Learned estimates of DFT results for possibly hypothetical materials.

* a-SiO₂/a-HfO₂ heterostructure with a ternary oxide interlayer of 75 cation% Ga and 25 cation% Pa: ML-DFT (r2SCAN) (remark: a learned potential made the glass; this method failed a lab check; the HfO2 is largely crystalline) Vth shift 0.08 V